ML estimates for possibly hypothetical materials (not simulated directly):

[ML-r²SCAN+U shifted to the HSE06 gap] Cr4O3F9 (C2): refractive index n (λ → ∞) = 2.4
[ML-r²SCAN+rVV10 shifted to the HSE06 gap] Al3AsN2O3F12 (No. 57): refractive index n (λ → ∞) = 1.47
[ML-r²SCAN+rVV10 shifted to the HSE06 gap] Si8H20C8SeI (P21): refractive index n (λ → ∞) = 1.9
[ML-r²SCAN+U shifted to the HSE06 gap] BaCo2(RuO4)2 (Cc): refractive index n (λ → ∞) = 2.7
[ML-r²SCAN shifted to the HSE06 gap] Gd3Y2Ta3Nb2O20 (P21/m): refractive index n (λ → ∞) = 2.1
[ML-r²SCAN shifted to the HSE06 gap] K3CaNi2F9 (No. 164): refractive index n (λ → ∞) = 1.47
[ML-r²SCAN+rVV10 shifted to the HSE06 gap] SbCdO2N (No. 2): refractive index n (λ → ∞) = 2.2
[ML-r²SCAN shifted to the HSE06 gap] Ag3Bi3HCl13 (No. 13): refractive index n (λ → ∞) = 2.1